Estimates for ideal, clean interfaces

crystal	method	remark	interfacial work of separation [J m-2]
film of I4/mmm Ba₂SnO₄(001) on P6₃/mmc YCuO₂(112̄2)	ML-predicted r2SCAN+rVV10	-	0.97
film of I4/mcm CuAl₂(211) on P3̄m1 Rb₂PtC₂(101̄0)	ML-predicted r2SCAN+rVV10	this method failed a lab check: work of separation	0.42